Machine-learning estimates, not calculations

Mo₂GaC(0001) (P6₃/mmc)/HfMo₂(110) (Fd-3m) / surrogate r2SCAN+rVV10 / work of separation per unit area 5.12 J/m^2